Estimates, from a fitted model

compound | ML-estimated E_g [eV]
Rb2ZnGe2Se6 | 2.16
Cu0.91Ag0.09In5S8 | 1.35
Mn2Rb6SeBr8 | 3.88
Fe0.2Co0.8Zr2N4H2 | 1.77
ScKSiS4 (space group P2_1, #4) | 2.86
K2Ag3Bi3S7 | 1.22
Hg0.46Mg0.54Se | 1.47
CoMgSO | 1.84
Ge4SeS3 | 1.46
Cd0.32Zn0.68Te (space group F-43m, #216) | 1.98
P1.4As0.6Te | 1.03
GaPSe3 | 2.16
RbZn2GaS4 | 3.56
Cs0.95Ba0.05Na2Sb | 0.79
Cd0.94Be0.06Te | 1.65
Rb3Ta2AsSe11 | 1.53
Ga2Ca4O7 | 4.75
RbNdZn4Te3Se3 | 1.82
Li8SiSe6 | 3.26
Al0.43Ga0.57N | 4.36
AgBiCl2O (space group Cmcm) | 2.44
Sr1.9Ba0.1Sn | 0.78
Ba4B1.6Al0.4N4O | 2.85
GdFe2O4 | 0.58
PdTiSn | 0.46
Cu2ZnSn0.67Ge0.33S4 | 1.64
Ge6Br10O7 | 4.25
Ga4CeSr2Cl3O20 | 4.46
Zn0.28Mg0.72Ga2O4 | 5.03
Er2CaSe4 | 2.36
Hg0.07Cd0.93S | 2.17
Cu0.23In1.77S2.6 | 1.65